Surrogate-model predictions

ML-predicted r²SCAN+rVV10 gives P63/mmc Ru(10-11) on Pm-3n Nb3Ge(100) a work of separation of 5.09 J/m².
ML-predicted r²SCAN+rVV10 gives monoclinic HfSe3(001)/tetragonal CuGaS2(110) a work of separation of 0.39 J/m².
ML-predicted r²SCAN+rVV10 gives cubic LaRu2(110)/cubic BaO(100) (remark: this method failed a lab check: work of separation) a work of separation of 1.41 J/m².
ML-predicted r²SCAN+rVV10 gives Pm-3m FeRh(100) on C2/m Ga4GeO8(001) (remark: this method failed a lab check: work of separation) a work of separation of 2.68 J/m².
ML-predicted r²SCAN+rVV10 gives the KBr(001)/TiAl(101) interface (remark: this method failed a lab check: a work of adhesion's change between two substrates) a work of separation of 0.49 J/m².
ML-predicted r²SCAN+rVV10 predicts that cubic Co3O4(100)/tetragonal AgGaS2(101) has a work of separation of 1.76 J/m².
ML-predicted r²SCAN+rVV10 predicts that P42/nmc HfO2(100) on I-42m Cu2WS4(001) has a work of separation of 0.4 J/m².
ML-predicted r²SCAN+rVV10 gives cubic CrN(100)/tetragonal SrS2(112) a work of separation of 1.22 J/m².
ML-predicted r²SCAN+rVV10 predicts that R-3m RbSmO2(0001) on P3121 BiPO4(10-10) has a work of separation of 0.55 J/m².
ML-predicted r²SCAN+rVV10 predicts that P21/c Co2Al9(001) on Pa-3 RuTe2(100) (remark: this method failed a lab check: work of separation) has a work of separation of 1.94 J/m².
ML-predicted r²SCAN+rVV10 gives cubic LaPt2(111)/cubic Laves phase YRh2(111) a work of separation of 3.93 J/m².
ML-predicted r²SCAN+rVV10 gives hexagonal YCuO2(10-10)/tetragonal MgSiAs2(100) a work of separation of 0.99 J/m².